{"compound": "Ag2HgPtS4", "space_group": "Pc, no. 7", "method": "ML-DFT-HSE06", "optical dielectric constant": 9.3}